Task: estimate the ML-RPBE result for the (001) MoGaGe surface [No. 38].
Answer: DFT-RPBE adsorption energy E_ads of H -0.17 eV

Q: What does ML-r²SCAN and r²SCAN+rVV10 give for ordered NaIn₀.₅Ga₀.₅Te₂ [No. 121]?
A: The ion-clamped dielectric constant is 7.91.

Q: What does ML-r2SCAN give for ScPd₆Al₅ [No. 65]?
A: The shear modulus of elasticity is 51 GPa.

Q: What does ML-r2SCAN give for BaSr₄In [No. 123]?
A: The predicted VBM–CBM gap is 0.00 eV.

Q: What does ML-r²SCAN+rVV10 give for Sr₂Y₃Ni₈Sb₂P₄ [No. 12] (remark: without LO-TO splitting)?
A: The highest optical phonon frequency at Γ is 369 cm-1.

Q: What does ML-r2SCAN give for Fe₂NiAs₂Rh [No. 223]?
A: The ρ(300 K) is 69 uOhm cm.

Q: What does ML-r²SCAN with HSE06 band edges give for VNi₂ deposited on Ga₂AsP(001) (remark: this method failed a lab check)?
A: The n-SBH is 1.07 eV.

Q: What does ML-r²SCAN+rVV10 give for glassy Se₆₂Ge₃₄Si₄ (remark: a learned potential made the glass)?
A: The density ρ is 4.25 g/cm³.

Task: estimate the ML-r²SCAN+U result for K₃AlMo₃WO₁₆ [No. 1] (remark: without LO-TO splitting).
Answer: highest optical phonon frequency at Γ 1022 cm-1

Task: estimate the ML-r²SCAN on a learned potential's paths result for O vacancy hopping in BaCaHfO₄ [No. 2] (ion charge: -2, path: the easiest).
Answer: activation barrier for hopping 0.52 eV

Task: estimate the ML-r2SCAN result for TiP deposited on SiGe(001).
Answer: interface energy per unit area 1.54 J m-2

Task: estimate the ML-r²SCAN+rVV10 result for the (100) surface of Sc2O(CO3)2 [P42/m].
Answer: ionization energy 7.67 eV

Task: estimate the ML-r²SCAN+rVV10 result for C₂₄H₄₄S₂O₄ [No. 2].
Answer: electron effective mass m* 5.9 m_0

Q: What does ML-r2SCAN give for the a-SiO₂/a-HfO₂ heterostructure with a ternary oxide interlayer of 50 cation% V and 50 cation% W (remark: a learned potential made the glass; this method failed a lab check; the HfO2 is largely crystalline)?
A: The ΔVth is -0.216 V.

Q: What does ML-r²SCAN+rVV10 give for the (20-1) surface of YRh2O6 [C2/m]?
A: The electron work function is 6.23 eV.

Q: What does ML-r²SCAN+rVV10 give for bilayer MnI2 (remark: this method failed a lab check)?
A: The work of separation W_sep is 0.198 J m-2.